# Learned estimates of DFT results for materials that may not exist (not first-principles results)

Formula & Space group & Theory & Static relative permittivity \\
\hline
Be3AlSbTe3 & Pmn21 & ML-HSEsol & 9 \\
Sn$_{2}$Cu$_{2}$O$_{5}$ & P$\bar{1}$, #2 & ML-HSE06 hybrid DFT & 10 \\
calcium monofluorophosphate & P$\bar{1}$, #2 & ML-r2SCAN meta-GGA & 7 \\
CuSrLi$_{3}$S$_{3}$ & R3m, #160 & ML-HSEsol & 11 \\
Al5In3C2O8 & I-4 & ML-r2SCAN meta-GGA & 8 \\
BiCsSiO$_{4}$ & P2$_{1}$/m, #11 & ML-r2SCAN meta-GGA & 11 \\
Tc$_{2}$Pb$_{5}$O$_{12}$ & Cmcm, #63 & ML-r²SCAN and HSE06 & 27 \\
SnHgBaTe$_{3}$ & P2$_{1}$/m, #11 & ML-r²SCAN and r²SCAN+rVV10 & 31 \\
GaAlBaC$_{2}$ & P2$_{1}$/c, #14 & ML-r2SCAN meta-GGA & 23 \\
VSiO(PO4)2 & P-1 & ML-HSE06 hybrid DFT & 5.8 \\
manganochromite (manganese chromite) & - & ML-r²SCAN+U, with HSE06's ε∞ & 10 \\
Lu$_{3}$Y$_{4}$Li$_{9}$Te$_{2}$SN$_{8}$ & C2/m, #12 & ML-r2SCAN meta-GGA & 24 \\